Surrogate-model predictions

{"formula": "SiGe", "sg": "F-43m", "case": "+1 state of interstitial Pd atoms, ordered zinc-blende", "xc": "surrogate r2SCAN", "kinetic barrier to long-range diffusion [eV]": 0.32}